Estimates, from a fitted model

# ML-estimated volume per atom [Å³]; ML-estimated Debye temperature θ_D [K]; ML-estimated thermal conductivity k [W/(m K)]
O3 P1 Yb1 | 13.22 395 4.45
Te3H8C16Se12Br4 | 19.12 158 1.85
Gd4 O6 S6 Si3 | 17.14 339 2.07
orthorhombic I2 Li5 N1 (Immm, orthorhombic) | 20.0 250 1.42
Br1 Cd1 F1 | 20.4 198 1.63
Dy1 K1 O3 Zn1 | 14.92 373 2.91
PdBr2·2H2O | 14.60 197 2.15
Li7 P3 Se11 | 22.4 211 1.65